According to ML-DFT (r2SCAN), B3InNb2 (space group Immm) has an estimated band gap of 0.0 eV.

According to an ML model of a learned potential, amorphous As17Sb16S67 has a density of 3.3 g/cm³.

According to ML-RPBE, the (110) surface of Cu6GaSi (space group Pmm2) has an adsorption energy of H by RPBE of -0.1 eV.

At the ML-DFT (r2SCAN) level, CaZn4 (space group Cmcm) shows a shear modulus of 24 GPa.

At the ML-r2SCAN+U level, Li2NiO4Sn (space group P2/m) (remark: without LO-TO splitting) shows a highest zone-center phonon of 623 cm-1.

According to ML-r2SCAN+rVV10, quasi-harmonic to first order, BaBiTe2 (space group R-3m) has a mean linear thermal expansion at 300 K by r2SCAN of 19 10⁻⁶/K.

According to an ML model of the study of adsorption in HSE06+D4 (starting from r2SCAN's structures), a (211) slab of ordered ZrIn0.8Al0.2 (space group P4/mmm) has an adsorption energy of S by HSE06+D4 of -3.2 eV.

At the ML-r2SCAN+rVV10 level, a (103) slab of As2BBeNa (space group I-4m2) shows a surface energy of 0.5 J/m2.